Estimated by a model fitted to DFT

{"formula": "diamond-cubic Ge", "case": "Fe_Ge–Liᵢ", "xc": "estimated HSE06", "binding energy (positive if they attract) (between neutral defects) [eV]": 0.19}
{"formula": "alpha-SnO", "sg": "P4/nmm", "case": "Cu on Sn's site next to In on Sn's site", "xc": "estimated HSE06", "remark": "shallow levels aren't counted", "transition level above valence band (0/-1) [eV]": 0.34}
{"formula": "HfO2", "sg": "Pca21", "case": "C on O's site next to Sn on Hf's site", "xc": "ML-HSE06", "binding energy (positive if they attract) (Fermi level at the host's own trapped hole's level) [eV]": -0.18}
{"formula": "h-BN", "case": "C_N–Mg_B", "xc": "ML-predicted HSE06", "remark": "shallow levels aren't counted", "transition level above valence band (-1/-2) [eV]": 4.22}
{"formula": "4H-SiC", "sg": "P6₃mc", "case": "Cl_C–Cl_C", "xc": "ML-estimated HSE06", "binding energy (positive if they attract) (Cl_C(+1) + Cl_C(+2) → Cl_C–Cl_C(+3)) [eV]": 0.07}
{"formula": "wurtzite AlN", "case": "nitrogen-vacancy-assisted migration of nitrogen-site iodine, charge state +1", "xc": "ML-r²SCAN", "migration barrier [eV]": 5.16}
{"formula": "α-quartz SiO₂", "case": "O_Si–Zr_Si", "xc": "ML-predicted HSE06", "remark": "shallow levels aren't counted", "transition level above valence band (+1/0) [eV]": 1.95}
{"formula": "C", "sg": "Fd-3m", "case": "interstitial K next to interstitial K", "xc": "estimated HSE06", "binding energy (positive if they attract) (K_i(+1) + K_i(+1) → K_i–K_i(+2)) [eV]": -0.84}
{"formula": "β-Ga₂O₃", "case": "bismuth interstitial migration, charge state +3", "xc": "surrogate r²SCAN", "migration barrier [eV]": 1.33}
{"formula": "cubic Y2O3", "sg": "Ia-3", "case": "Al on Y's site next to interstitial vanadium (V, which isn't a vacancy)", "xc": "surrogate HSE06", "remark": "shallow levels aren't counted", "transition level below conduction band (0/-1) [eV]": 0.7}
{"formula": "ZrHfO₄", "sg": "Pc", "case": "La_Zr–V_Zr, an ordered alloy", "xc": "surrogate HSE06", "binding energy (positive if they attract) (La_Zr(-1) + v_Zr(-1) → La_Zr–v_Zr(-2)) [eV]": 0.56}
{"formula": "orthorhombic Si₂N₂O", "case": "tungsten interstitial migration, charge state 0", "xc": "ML-estimated HSE06", "migration barrier [eV]": 0.89}